Calculated results with some random noise added

## SiC (space group F-43m, cubic), Ru diffusing interstitially, 3C, +2 charge state
approximate r2SCAN results
Em (3D): 3.02 eV

## Al2O3 (space group C2/m, monoclinic), He diffusing interstitially, θ-phase, neutral
approximate r2SCAN results
migration barrier along [0 1 0]: 0.76 eV

## HfSiO4 (space group I4_1/amd, tetragonal), K diffusing interstitially, zircon-type, +1 charge state
approximate r2SCAN results
migration barrier along [0 0 1]: 0.02 eV

## ZnO (space group P6_3mc, hexagonal), Ca diffusing interstitially, wurtzite, +2 charge state
approximate r2SCAN results
remark: In r2SCAN a form with the displaced host atom further from the guest, or the host further rearranged, lies up to 0.3 eV below the lowest compact form
E_mig within the (0 0 1) plane: 0.69 eV

## BAs (space group F-43m, cubic), Mo diffusing interstitially, zinc-blende, neutral
approximate r2SCAN results
remark: In r2SCAN the search met a form with two or more host atoms on other elements' sites, 2.7 eV under the path's top
Em (3D): 3.45 eV

## GeO2 (space group P3_121, trigonal), diffusion of O-site Cl via O vacancies, α-quartz, +3 charge state
approximate HSE06 results
remark: The guest and the vacancy have formal charges of one sign, so they may repel, and be kept together only by the definition
migration barrier along [0 0 1]: 2.85 eV

## SnO2 (space group P4_2/mnm, tetragonal), Co diffusing interstitially, rutile, +3 charge state
approximate r2SCAN results
remark: At the highest saddle the closed shell isn't the lowest electronic state; If the spin changes on the way, to 2 unpaired electrons, the barrier in r2SCAN could be as low as 1.11 eV; If the spin changes on the way, to 2 unpaired electrons, the barrier in HSE06 could be as low as 0.92 eV; If the spin changes on the way, to 4 unpaired electrons, the barrier in r2SCAN in the smaller cell could be as low as 1.18 eV
migration barrier along [0 0 1]: 2.33 eV

## AlN (space group P63mc), B migration by the interstitial mechanism, wurtzite, charge +3
approximate r2SCAN results
E_mig within the (0 0 1) plane: 1.21 eV

## ZnTe (space group F-43m, cubic), Zr diffusing interstitially, zinc-blende, +1 charge state, unpaired electrons: 3
approximate HSE06 results
remark: The search reached its limit of time before it had tried every likely hop, so a lower path is likelier than usual; If the spin changes on the way, to 1 unpaired electrons, the barrier in r2SCAN could be as low as 1.38 eV
Em (3D): 2.08 eV

## BeO (space group P6_3mc, hexagonal), Au diffusing interstitially, wurtzite, +1 charge state
approximate HSE06 results
E_mig within the (0 0 1) plane: 1.33 eV

## Y2O3 (space group Ia-3), Ge migration by the interstitial mechanism, bixbyite, charge 0
approximate HSE06 results
Em (3D): 0.57 eV

## HfZrO4 (space group Pc), Ti migration by the interstitial mechanism, ordered ferroelectric, charge +4
approximate HSE06 results
remark: The lowest form's or the saddle's largest moves, in the smaller cell and then in HSE06, add up to over 0.8 Å, so HSE06's value is less sure
migration barrier along [1 0 0]: 3.11 eV

## BN (space group F-43m, cubic), Ru diffusing interstitially, zinc-blende, +2 charge state
approximate HSE06 results
Em (3D): 3.62 eV

## Ir (space group Fm-3m), Zn migration by the vacancy mechanism, fcc, on Ir's site, paired with a vacancy of Ir
approximate r2SCAN results
Em (3D): 2.54 eV

## LiTaO3 (space group R3c, rhombohedral), Br diffusing interstitially, rhombohedral, +1 charge state
approximate HSE06 results
migration barrier along [1 2 -1]: 1.96 eV

## Y3Al5O12 (space group Ia-3d), Ni migration by the interstitial mechanism, garnet, charge 0
approximate r2SCAN results
Em (3D): 0.66 eV

## Ga2O3 (space group C2/m, monoclinic), S diffusing interstitially, β-phase, neutral
approximate HSE06 results
migration barrier along [0 1 0]: 0.59 eV

## Ag (space group Fm-3m), Ni migration by the vacancy mechanism, fcc, on Ag's site, paired with a vacancy of Ag
approximate r2SCAN results
Em (3D): 0.73 eV

## Si2N2O (space group Cmc2_1, orthorhombic), Sb diffusing interstitially, orthorhombic, +1 charge state
approximate r2SCAN results
migration barrier along [0 0 1]: 0.71 eV

## GaP (space group F-43m, cubic), Ru diffusing interstitially, zinc-blende, +2 charge state
approximate r2SCAN results
remark: At the highest saddle the closed shell isn't the lowest electronic state; If the spin changes on the way, to 2 unpaired electrons, the barrier in r2SCAN in the smaller cell could be as low as 1.57 eV
Em (3D): 1.53 eV

## LaAlO3 (space group R-3c), Si migration by the interstitial mechanism, rhombohedral, charge +4
approximate r2SCAN results
remark: r2SCAN's barrier changed by +0.31 eV from the smaller supercell to the larger, so it may not be converged in the cell's size
Em (3D): 0.96 eV

## Si (space group Fd-3m, cubic), Zn diffusing interstitially, diamond-cubic, neutral
approximate r2SCAN results
Em (3D): 0.75 eV

## Sc2O3 (space group Ia-3, cubic), C diffusing interstitially, bixbyite, +4 charge state
approximate r2SCAN results
Em (3D): 1.9 eV

## C (space group Fd-3m, cubic), Br diffusing interstitially, diamond-cubic, +1 charge state
approximate r2SCAN results
Em (3D): 5.63 eV